Task: estimate the ML model of a dielectric-dependent hybrid+SOC result for the K0.5Na0.5SbO3/CaSnO3 interface, strained to NdScO3 (001) (remark: this method failed a lab check).
Answer: ΔEc (CaSnO3 relative to K0.5Na0.5SbO3) 2.51 eV

Task: estimate the ML-r²SCAN+rVV10 result for tetragonal VNi3(001) on top of hexagonal MoSe2(0001) (remark: this method failed a lab check).
Answer: work of separation W_sep 1.57 J m-2

Q: What does ML-r²SCAN+U give for neutral V_Sr in La3Sr2Sb3O14 [R-3m] (strontium chemical potential at its upper limit)?
A: The formation energy E_f is 10.47 eV.

Q: What does ML-r²SCAN give for the Y2Mg2Ru(101) surface [I4/mmm]?
A: The work function Φ is 3.14 eV.

Q: What does ML-r²SCAN+rVV10 give for rhombohedral RbTbS2(10-14) on top of orthorhombic Bi2S3(100) (remark: this method failed a lab check)?
A: The work of separation W_sep is 0.45 J m-2.

Q: What does ML-r²SCAN+rVV10 give for amorphous Si27H27C46 (2.078 g/cc) (remark: a learned potential made the glass)?
A: The energy of formation is 0.19 eV/atom.

Q: What does ML-r²SCAN+rVV10 give for the Ba2InVO6(110) surface [Fm-3m]?
A: The ionization potential (IP) is 5.81 eV.

Task: estimate the ML-r²SCAN result for the perovskite SmScO3(100) surface.
Answer: ΔE_ads(H2O) at the r²SCAN level -1.02 eV

Q: What does ML-PBEsol+U give for Sr4Al6O13 [I-43m] (remark: without LO-TO splitting)?
A: The highest-frequency Γ mode without LO–TO splitting is 889 1/cm.

Task: estimate the ML-r²SCAN+rVV10 result for monoclinic XeF4(10-2) on top of cubic Pd16S7(110) (remark: this method failed a lab check).
Answer: work of separation W_sep 1.83 J m-2

Q: What does ML-r²SCAN give for SrF2·H2O [Pnma]?
A: The electron band mass is 0.52 m₀.

Task: estimate the ML-r²SCAN with hybrid band edges result for the interface between amorphous Al0.8Si0.2N1.07 and single-layer MoS2 (remark: a learned potential made the glass; this method failed a lab check).
Answer: ΔEc (Al0.8Si0.2N1.07 relative to MoS2) 1.46 eV

Task: estimate the ML-r²SCAN result for Ag2AsOF5 [Imm2] (remark: without LO-TO splitting).
Answer: highest-frequency Γ mode without LO–TO splitting 822 1/cm

Q: What does ML-r²SCAN give for the CaIrIn4(001) surface [Pmma]?
A: The work function Φ is 3.48 eV.

Task: estimate the ML-r²SCAN+rVV10 result for amorphous 72.2SiO2–18.3La2O3–9.5ZrO2 (mol%) (remark: a learned potential made the glass).
Answer: modulus of elasticity in tension 75 GPa

Task: estimate the ML-r²SCAN+rVV10 on a learned potential's paths result for interstitial Ba (Ba_i) diffusion in Ba2SrAs2 [P21/c] (ion charge: 3, path: the easiest).
Answer: diffusion barrier 0.55 eV